Predictions of a model fitted to DFT.

Within ML-r2SCAN, glassy silicon aluminum boron oxynitride (Al/(Si+Al+B) = 0.39, B/(Si+Al+B) = 0.18, N/(N+O) = 0.2) (remark: a learned potential made the glass) is found to have a static relative permittivity of 6.09.